# Output of a DFT surrogate for materials that may not exist (not calculations)

With ML-r2SCAN+rVV10, we obtain for monoclinic Pb2 Rb2 Te3 (#15) a K_0 of 19.5 GPa.